Estimated by a model fitted to DFT

At the ML-estimated HSE06 level, a nearest-neighbor pair of manganese at an aluminum site and boron at an aluminum site in wurtzite AlN in P63mc shows a neutral-state association energy of 0.26 eV.

At the ML-predicted HSE06 level, a complex of Mg substituting for Al and substitutional Sn on the Al sublattice in rhombohedral LaAlO3 (remark: shallow levels aren't counted) shows a ε(+2/+1) above the valence band maximum of 0.11 eV.

According to ML-estimated r2SCAN, the +1 state of interstitially diffusing Nb in SnO (tetragonal) has a migration enthalpy of 1.18 eV.

At the surrogate HSE06 level, the Ge_Zn substitutional defect immediately neighbouring Cr at an interstitial site in zinc-blende ZnS shows an energy lowering upon pairing, Ge_Zn(0) + Cr_i(+1) → Ge_Zn–Cr_i(+1) of 0.7 eV.

At the ML-HSE06 level, substitutional Mg on the W site directly beside the N_i defect in bulk 2H-WS2 shows a neutral binding energy of 1.83 eV.

According to ML-estimated HSE06, Na on the Si sublattice in the first coordination shell of C at a site normally held by N in β-Si3N4 in P63/m has a binding energy (positive if they attract) (C_N(+1) + Na_Si(+1) + h⁺ → C_N–Na_Si(+3)) of 3.17 eV.

At the estimated HSE06 level, an interstitial K atom with a single Sn atom replacing Si as its nearest neighbour in α-quartz SiO2 shows a defect-pair binding energy for Sn_Si(0) + K_i(-1) → Sn_Si–K_i(-1) of 3.42 eV.

According to surrogate r2SCAN, vacancy-assisted Si on Ga sites (with V_Ga) [+1] in GaSb in F-43m (zinc-blende) has a migration barrier of 1.82 eV.

At the surrogate HSE06 level, P in place of one Si atom beside Cd substituting for Si in 4H-SiC shows a fixed-charge binding energy (q = -1) of 1 eV.

At the ML-predicted HSE06 level, a nearest-neighbor pair of a strontium atom occupying an aluminum site and arsenic on the oxygen site in α-Al2O3 (remark: shallow levels aren't counted) shows a transition level for -1/-2 relative to the VBM of 4.45 eV.

According to ML-HSE06, the B_C-Be_i pair in diamond has a Fermi-level-dependent binding energy at the valence band's top of 1.59 eV.

At the ML-HSE06 level, S at a site normally held by O as a nearest neighbour of substitutional Y on the Hf site in monoclinic HfO2 in P21/c (remark: shallow levels aren't counted) shows a transition level above valence band (+7/+5) of 0.54 eV.

According to surrogate HSE06, Zr on the Sc sublattice as a nearest neighbour of one Na atom in place of a host Sc atom in bixbyite Sc2O3 has a pair binding energy (Na_Sc(0) + Zr_Sc(+1) → Na_Sc–Zr_Sc(+1)) of 0.15 eV.

According to ML-predicted r2SCAN, B atom at an interstitial site carrying total charge +3 in bixbyite Y2O3 has a migration barrier of 2 eV.

At the ML-predicted HSE06 level, a vacancy on the O site next to a V_Zr vacancy in monoclinic ZrO2 shows a binding energy with the Fermi level at the host's own trapped hole's level of 1.03 eV.

According to surrogate HSE06, Lu on Zr's site next to Ti on Zr's site in Hf0.5Zr0.5O2 in hafnia's polar orthorhombic form, with Hf and Zr in alternate (001) planes (remark: shallow levels aren't counted) has an energy of the +1/0 transition above the valence band top of 0.59 eV.

According to ML-estimated HSE06, As on O's site next to Re on Zr's site in zircon-type ZrSiO4 has a binding energy associated with As_O(-1) + Re_Zr(+1) → As_O–Re_Zr(0) of 1.44 eV.

According to ML-estimated HSE06, a complex of a single In vacancy and an interstitial Cr atom at nearest-neighbour separation in bixbyite In2O3 (remark: shallow levels aren't counted) has a thermodynamic 0/-1 level above the valence band of 2.07 eV.

According to ML-predicted HSE06, a potassium atom at an interstitial site next to interstitial lithium in SiGe, ordered as zinc blende (the real alloy is random) has a complex binding energy for total charge +2 of -0.21 eV.

At the ML-HSE06 level, a nearest-neighbor pair of an In_Si substitution and F on the O site in HfSiO4 in I41/amd (remark: shallow levels aren't counted) shows a 0/-2 level below the conduction band minimum of 1.54 eV.

According to surrogate HSE06, the first-neighbour pair formed by an interstitial Cl atom and a single Ge atom replacing B in BN in F-43m has an energy lowering upon pairing, Ge_B(+1) + Cl_i(-1) → Ge_B–Cl_i(0) of 1.48 eV.

According to surrogate HSE06, the Ga_Ge-Ni_i complex in α-Ge has a binding energy (positive if they attract) (Fermi level at the conduction band's bottom) of 0.11 eV.

According to surrogate HSE06, F on O's site next to interstitial Li in orthorhombic Si2N2O has a stabilization energy of the pair in F_O(+1) + Li_i(+1) → F_O–Li_i(+2) of -0.79 eV.

At the estimated HSE06 level, Nb on the Ga site paired with O in place of one N atom in wurtzite GaN shows a binding energy of the neutral pair of 0.29 eV.